Machine-learning estimates, not calculations

Sn on C's site next to Ti on Si's site in 3C-SiC (F-43m) was studied in surrogate HSE06, where its binding energy (positive if they attract) (between neutral defects) equals 0.45 eV.
Within ML-predicted HSE06, the complex formed by O-site Se and a F interstitial defect in monoclinic ZrO2 is found to have a binding energy (positive if they attract) (Se_O(0) + F_i(-1) → Se_O–F_i(-1)) of 0.45 eV.